Machine-learning estimates, not calculations

[estimated r²SCAN+rVV10] Pd2Si(10-10) deposited on Ti2Se(110): work of separation = 3.42 J/m²